Rough figures, taken from calculations and perturbed at random

We ran approximate HSE06 on the 1NN complex of substitutional Zr on the Hf site with the W-on-Hf substitution in monoclinic HfO2 and found that its binding energy (positive if they attract) (between neutral defects) is 0.2 eV.